Surrogate-model predictions

ML-predicted r2SCAN+rVV10 gives trigonal HfTe₂(0001) deposited on rhombohedral RbNdS₂(101̄4) (remark: this method failed a lab check: work of separation) a work per unit area to separate the interface into two free surfaces of 0.32 J m⁻². ML-predicted r2SCAN+rVV10 gives tetragonal Mo₅Ge₃(110) deposited on α-Al(111) a work per unit area to separate the interface into two free surfaces of 3.28 J m⁻². ML-predicted r2SCAN+rVV10 gives I4/mcm SrS2(112) on Cmc21 BaMgF4(010) a work per unit area to separate the interface into two free surfaces of 0.9 J m⁻². ML-predicted r2SCAN+rVV10 predicts that cubic Cs₂PbCl₆(100) deposited on rhombohedral Bi₂Te₂Se(0001) has a work per unit area to separate the interface into two free surfaces of 0.12 J m⁻². ML-predicted r2SCAN+rVV10 gives cubic BaS(100) deposited on cubic ZnS(110) a work per unit area to separate the interface into two free surfaces of 0.43 J m⁻². ML-predicted r2SCAN+rVV10 gives chalcopyrite CuInTe₂(103) deposited on cubic Ar(111) a work per unit area to separate the interface into two free surfaces of 0.14 J m⁻². ML-predicted r2SCAN+rVV10 gives hexagonal WC(112̄0) deposited on cubic LaZn(110) a work per unit area to separate the interface into two free surfaces of 3.17 J m⁻². ML-predicted r2SCAN+rVV10 gives orthorhombic Y₃Ge₄(001) deposited on tetragonal Pt₂Si(101) a work per unit area to separate the interface into two free surfaces of 2.54 J m⁻². ML-predicted r2SCAN+rVV10 gives hexagonal Zr(0001) deposited on cubic NiAl(110) a work per unit area to separate the interface into two free surfaces of 3.76 J m⁻². ML-predicted r2SCAN+rVV10 predicts that D88 Ti₅Si₃(101̄0) deposited on monoclinic Lu₂WO₆(001) (remark: this method failed a lab check: work of separation) has a work per unit area to separate the interface into two free surfaces of 3.54 J m⁻². ML-predicted r2SCAN+rVV10 gives orthorhombic Y₃Ge₄(001) deposited on orthorhombic HfTe₅(021) a work per unit area to separate the interface into two free surfaces of 1.15 J m⁻². ML-predicted r2SCAN+rVV10 predicts that B2 NdHg(100) deposited on cubic Li₂Te(111) (remark: this method failed a lab check: work of separation) has a work per unit area to separate the interface into two free surfaces of 0.9 J m⁻². ML-predicted r2SCAN+rVV10 gives hexagonal Co(0001) deposited on cubic SrTl(100) a work per unit area to separate the interface into two free surfaces of 2.14 J m⁻². ML-predicted r2SCAN+rVV10 gives cubic V₃Sb(110) deposited on 1T-PtTe₂(0001) a work per unit area to separate the interface into two free surfaces of 3.07 J m⁻². ML-predicted r2SCAN+rVV10 gives pyrite-type PdSb₂(111) deposited on trigonal Ta₂C(0001) a work per unit area to separate the interface into two free surfaces of 3.27 J m⁻². ML-predicted r2SCAN+rVV10 gives rhombohedral Ni₃S₂(011̄2) deposited on cubic InP(110) (remark: this method failed a lab check: work of separation) a work per unit area to separate the interface into two free surfaces of 1.42 J m⁻². ML-predicted r2SCAN+rVV10 predicts that P63/mmc Tm(0001) on R-3m RbYS2(0001) (remark: this method failed a lab check: work of separation) has a work per unit area to separate the interface into two free surfaces of 0.28 J m⁻². ML-predicted r2SCAN+rVV10 gives cubic LaB₆(111) deposited on orthorhombic CsCuO(110) (remark: this method failed a lab check: work of separation) a work per unit area to separate the interface into two free surfaces of 0.48 J m⁻². ML-predicted r2SCAN+rVV10 gives MAX-phase Ti₂GaN(0001) deposited on monoclinic ZrTe₃(101̄) a work per unit area to separate the interface into two free surfaces of 2.99 J m⁻². ML-predicted r2SCAN+rVV10 predicts that hexagonal NbSi₂(101̄0) deposited on tetragonal MnIr(110) has a work per unit area to separate the interface into two free surfaces of 3.92 J m⁻². ML-predicted r2SCAN+rVV10 predicts that Cmcm CrB(111) on R-3m RbHoS2(10-11) (remark: this method failed a lab check: work of separation) has a work per unit area to separate the interface into two free surfaces of 0.87 J m⁻². ML-predicted r2SCAN+rVV10 gives hexagonal Y₅Ge₃(101̄0) deposited on α-W(110) a work per unit area to separate the interface into two free surfaces of 3.58 J m⁻². ML-predicted r2SCAN+rVV10 gives face-centered cubic Au(111) deposited on cubic Ba₃SnO(110) a work per unit area to separate the interface into two free surfaces of 1.28 J m⁻². ML-predicted r2SCAN+rVV10 predicts that monoclinic TaAs₂(101̄) deposited on cubic Sc₃InN(100) has a work per unit area to separate the interface into two free surfaces of 2.51 J m⁻². ML-predicted r2SCAN+rVV10 gives tetragonal SrNb₄O₆(001) deposited on cubic ZnAl₂O₄(100) (remark: this method failed a lab check: work of separation) a work per unit area to separate the interface into two free surfaces of 2.53 J m⁻². ML-predicted r2SCAN+rVV10 predicts that tetragonal Nb₅Si₃(110) deposited on α-Al(110) has a work per unit area to separate the interface into two free surfaces of 3.4 J m⁻². ML-predicted r2SCAN+rVV10 gives FeSi-type PdGa(110) deposited on cubic Rb₂Se(110) (remark: this method failed a lab check: work of separation) a work per unit area to separate the interface into two free surfaces of 0.79 J m⁻². ML-predicted r2SCAN+rVV10 predicts that CuZn(110) on TaN-ended Ta2N(−12−11) (ε-Fe2N structure) (remark: this method has passed no lab check, and failed one on pairs that react) has a reversible work per unit area to separate the interface into two free surfaces of 3.09 J m⁻². ML-predicted r2SCAN+rVV10 predicts that body-centered cubic Na(110) deposited on rhombohedral RbLuO₂(0001) (remark: this method failed a lab check: work of separation) has a work per unit area to separate the interface into two free surfaces of 0.14 J m⁻². ML-predicted r2SCAN+rVV10 predicts that Fd-3m YIr2(110) on P63/mmc Ti2InN(0001) has a work per unit area to separate the interface into two free surfaces of 5 J m⁻². ML-predicted r2SCAN+rVV10 gives Cmcm YGe3(010) on Pnma HfSi(001) a work per unit area to separate the interface into two free surfaces of 2.45 J m⁻². ML-predicted r2SCAN+rVV10 predicts that hexagonal Nb₅N₆(0001) deposited on layered hexagonal MgMoN₂(0001) (remark: this method failed a lab check: work of separation) has a work per unit area to separate the interface into two free surfaces of 1.43 J m⁻².